Learned estimates of DFT results for materials that may not exist

Q: What does ML-r²SCAN give for NaMgNbO4 in Cmcm?
A: The me* along c is 1.1 mₑ.

Q: What does ML-r2SCAN+rVV10 give for ZnI2 in P-3m1?
A: The me* along c is 1.9 mₑ.